ML estimates for known or invented materials

Cd2SBr3 (space group P2_1/c, No. 14); ML-r2SCAN+rVV10 shifted to the HSE06 gap; birefringence in the long-wavelength limit 0.053
Pb14H16O4Te (space group C2/c, No. 15); ML-r2SCAN+rVV10 shifted to the HSE06 gap; birefringence in the long-wavelength limit 0.099
C15H11ClN2O (space group P-1, No. 2); ML-r2SCAN+rVV10 shifted to the HSE06 gap; birefringence in the long-wavelength limit 0.49
CsBeF3 (space group P2_12_12_1, No. 19); ML-r2SCAN shifted to the HSE06 gap; birefringence in the long-wavelength limit 0.0033